| Compound | Symmetry | Method | Clamped-ion dielectric permittivity ε(∞) |
|---|---|---|---|
| AsO2F | #9 | ML-DFT-HSE06 | 3.1 |
| PaO(BO3) | #12 | ML-DFT-HSE06 | 3.5 |
| monoclinic sodium hexafluoroferrate | - | ML-DFT-HSE06 | 2.0 |
| Ti2GeO6 | P4/nmm | ML-r2SCANh | 5.2 |
| CuPt3CrS5 | #2 | ML-r2SCAN and r2SCAN+rVV10 | 17 |
| Ti2SiHg9As4O22 | P212121 | ML-DFT-HSE06 | 4.1 |
| SrCaYBiO6 | P-1 | ML-DFT-r2SCAN | 4.2 |
| Na3PuO4(OH)2·6H2O | #15 | ML-DFT-HSE06 | 2.5 |
| RbKTeF6 | #143 | ML-DFT-r2SCAN | 2.2 |
| LiBSe2 | #122 | ML-DFT-HSE06 | 5.8 |
| Mg24CdZn7S32 | #215 | ML-DFT-HSE06 | 4.1 |
| Mo3H4Pd2O11 | #58 | ML-HSE06, on the structure from r2SCAN+U+rVV10 | 4.8 |
| Sr3Fe3VSi2O14 | #150 | ML-r2SCAN+U and HSE06 | 3.6 |
| LaCuZnAs2 | #156 | ML-DFT-HSE06 | 15 |
| AlGeO3 | #162 | ML-DFT-r2SCAN | 3.3 |
| LuBi2O4Cl | #123 | ML-DFT-HSE06 | 4.9 |